Estimates from a network trained on simulations for materials that may not exist:

HfZn2P2 in P-3m1 by ML-r2SCAN meta-GGA → speed of sound (transverse waves) 2.69 km s⁻¹